Surrogate-model predictions for real and hypothetical materials (not calculations)

Compound & Space group & Theory & Result \\
\hline
Sr2B2O5 & P21/c & ML-HSE & ε$_∞$ 2.6 \\
tetragonal U$_2$TaMoO$_{12}$ & #87 & ML-r²SCAN & high-frequency dielectric constant ε$_∞$ (r2SCAN) 4.6 \\
monoclinic CuIn$_2$Se$_3$I & #8 & ML-HSE & ε$_∞$ 6.7 \\
tetragonal TiSnO$_4$ & #119 & ML-r²SCAN & ε$_∞$ 4.9 \\
monoclinic SbSeS & #14 & ML-HSE06, on the structure from r2SCAN+rVV10 & ε$_∞$ (HSE06) 11 \\
tetragonal NaI$_3$O$_8$ & #81 & ML-r²SCAN & ε$_∞$ 3.8 \\
orthorhombic BaMg$_3$Cu$_2$Te$_4$O$_{16}$ & #40 & ML-HSE & ε$_∞$ 3.8 \\
Cr2MgAg2Se5 & P3m1 & ML-HSEsol & ε$_∞$ 9 \\
cubic ScBeZn$_3$AgTe$_4$S$_2$ & #215 & ML-r2SCAN and r2SCAN+rVV10 & ε$_∞$ 7.1 \\
cubic zinc aluminate & #227 & ML-r²SCAN & high-frequency dielectric constant ε$_∞$ (r2SCAN) 3.2 \\
tetragonal MgBeGe$_2$N$_4$ & #82 & ML-r²SCAN & ε$_∞$ 4.9 \\
Na3Li6Cd7Si3SbS20 & Pc & ML-r²SCAN & high-frequency dielectric constant ε$_∞$ (r2SCAN) 4.6 \\
monoclinic rubidium hexacyanocobaltate(III) & #14 & ML-r²SCAN & ε$_∞$ 2.3 \\
orthorhombic ZnCdGa$_4$As$_2$P$_6$ & #19 & ML-r2SCANh & ε$_∞$ 10 \\
trigonal KCr$_3$Gd(SiO$_4$)$_3$F & #147 & ML-HSE & ε$_∞$ 3.2 \\
monoclinic SrPbO$_2$ & #15 & ML-HSE & ε$_∞$ 4.6 \\
monoclinic SrAlSnH & #10 & ML-r²SCAN & high-frequency dielectric constant ε$_∞$ (r2SCAN) 13 \\
triclinic silver tungstate & #2 & ML-PBEsol+U & ε$_∞$ 5.5 \\
rhombohedral Cs$_3$SbSe$_4$ & #161 & ML-r²SCAN & high-frequency dielectric constant ε$_∞$ (r2SCAN) 3.9 \\
orthorhombic Ag$_2$HgSiSe$_3$Te & #31 & ML-r²SCAN & high-frequency dielectric constant ε$_∞$ (r2SCAN) 9 \\
monoclinic AgPt$_2$Se$_4$ & #10 & ML-HSE & ε$_∞$ 14 \\
monoclinic HfNF & #14 & ML-HSE & ε$_∞$ 4.7 \\
NaNbO3 & Pnma & ML-PBE0 & ε$_∞$ 4.7 \\
S8H4O4Sn & C2 & ML-r2SCAN and r2SCAN+rVV10 & ε$_∞$ 3.7 \\